Zn₄NiO₅ [P6₃, No. 173], Al_Ni, at the allowed chemical potentials that minimize its formation energy by ML-r2SCAN with HSE06 band edges (remark: further charges may be stable) → formation energy with Fermi level in mid gap -0.54 eV
BiSbO4 [C2/c], Se on Sb's site, in the growth that favours it most by ML-r2SCAN with HSE06 band edges (remark: further charges may be stable) → formation energy with Fermi level in mid gap 1.19 eV